{"formula": "RuAl(110) deposited on Pd₂Si(0001)", "xc": "ML-r2SCAN+rVV10", "remark": "this method failed a lab check", "ideal work of separation [J m-2]": 3.33}
{"formula": "Ga₄GeSb₂Se(1 0 1) surface", "sg": "I-42m", "case": "from the bulk band edges", "xc": "ML-r2SCAN+rVV10", "ionization potential (IP) [eV]": 4.78}